Learned estimates of DFT results for materials that may not exist:

[ML-DFT-r2SCAN] ScPt on GaN(000-1): interface energy = 0.80 J/m²
[ML-r2SCAN+rVV10] Pnma ThS2(100) on P-3m1 SrMg2N2(10-11) (remark: this method failed a lab check): work of separation = 0.57 J/m²
[ML-r2SCAN with HSE06 band edges] O-terminated diamond (100)/Nb3In interface (remark: this method failed a lab check): electron barrier = 3.42 eV
[ML-DFT-HSE06] Ca2Zr7O16 in R-3: predicted band gap = 5.61 eV